Rough figures, taken from calculations and perturbed at random

monoclinic HfO2, Mg_Hf-W_Hf pair by approximate HSE06 -> binding energy (positive if they attract) (Mg_Hf(-2) + W_Hf(+2) → Mg_Hf–W_Hf(0)) 1.43 eV
α-quartz SiO2, complex of a Hf atom occupying a Si site and Zr substituting for Si by approximate HSE06 -> binding energy associated with Hf_Si(0) + Zr_Si(-1) → Hf_Si–Zr_Si(-1) -0.51 eV
diamond (C), P on the C sublattice directly beside a single As atom replacing C by approximate HSE06 (remark: As_C–P_C(0) has rearranged away from the named sites; the host may rearrange around As_C–P_C(0)) -> charge-conserving binding energy for As_C(0) + P_C(0) → As_C–P_C(0) 1.96 eV
bulk hexagonal BN, C substituting for N immediately neighbouring Al on the B sublattice by approximate HSE06 -> binding energy (positive if they attract) (Al_B(0) + C_N(+1) → Al_B–C_N(+1)) 0.63 eV
Hf0.5Zr0.5O2 in hafnia's polar orthorhombic form, with Hf and Zr in alternate (001) planes, nearest-neighbor pair of yttrium replacing a zirconium atom and a tantalum atom occupying a hafnium site by approximate HSE06 (remark: some electrons of Ta_Hf–Y_Zr(-5) may be the host's own; Ta_Hf–Y_Zr(-5) may not be converged; some electrons of Ta_Hf(-4) may be the host's own) -> binding energy (positive if they attract) (Fermi level at the conduction band's bottom) -0.54 eV
silicon, complex of an indium atom occupying a silicon site and a lithium atom at an interstitial site by approximate HSE06 -> association energy for In_Si(-1) + Li_i(+1) → In_Si–Li_i(0) 0.36 eV
corundum (Al2O3), Si_Al substitutional defect next to the Mg_Al substitutional defect by approximate HSE06 -> binding energy for E_F pinned at the valence band's top -0.14 eV
monoclinic ZrO2 (P21/c), complex of substitutional Al on the Zr sublattice and a N atom occupying an O site by approximate HSE06 (remark: Al_Zr–N_O(+6) has rearranged away from the named sites; Al_Zr–N_O(+6) may not be converged; the host may rearrange around Al_Zr(+1)) -> binding energy associated with Al_Zr(+1) + N_O(+5) → Al_Zr–N_O(+6) 3.62 eV
rutile GeO2, vacancy on the Ge sublattice as a nearest neighbour of a vacancy on the O sublattice by approximate HSE06 (remark: v_Ge–v_O can rearrange into a lower defect; v_Ge can rearrange into a lower defect) -> charge-conserving binding energy for v_Ge(-3) + v_O(+2) → v_Ge–v_O(-1) 4.17 eV
wurtzite ZnO, fluorine atom occupying an oxygen site beside a copper atom occupying a zinc site by approximate HSE06 -> binding energy (positive if they attract) (Fermi level at the conduction band's bottom) 0.75 eV